Estimated by a model fitted to DFT

According to surrogate r2SCAN+rVV10, a film of cubic SrS(100) on orthorhombic KAs(001) has a work of separation W_sep of 0.3 J m⁻².